Estimated by a model fitted to DFT

alpha-alumina, Li_Al–Nᵢ by estimated HSE06 hybrid DFT => pair binding energy (positive means attraction) for neutral defects 4.46 eV
β-silicon nitride, Mg_Si–Sn_Si by ML-estimated HSE06 hybrid DFT (remark: shallow levels aren't counted) => (4-/2-) thermodynamic transition level above the valence band edge 4.94 eV
4H-silicon carbide, Au_Si–Au_Si by ML-estimated HSE06 hybrid DFT => pair binding energy (positive means attraction) for EF at the VBM 0.36 eV
HfO2 (Pca21), P migration by the vacancy mechanism, polar orthorhombic, on Hf's site, paired with a vacancy of Hf, charge -3 by ML-r2SCAN meta-GGA => migration barrier 3.63 eV
β-gallium oxide (C2/m), Ge_Ga–Y_Ga by estimated HSE06 hybrid DFT => pair binding energy (positive means attraction) for EF at midgap 0.05 eV
zinc-blende SiGe (F-43m), Re on Ge's site next to Ta on Si's site, an ordered alloy by ML-estimated HSE06 hybrid DFT (remark: shallow levels aren't counted) => (+/2+) thermodynamic transition level above the valence band edge 0.45 eV
tetragonal rutile tin dioxide, Cl_O–Nb_Sn by ML-estimated HSE06 hybrid DFT => pair binding energy (positive means attraction) for neutral defects -0.37 eV
rhombohedral lanthanum aluminate, C_La–C_O by ML-HSE06 hybrid DFT => pair binding energy (positive means attraction) for (C_La-C_O) (q = +3) formed from C_La (q = +1) + C_O (q = +2) 3.63 eV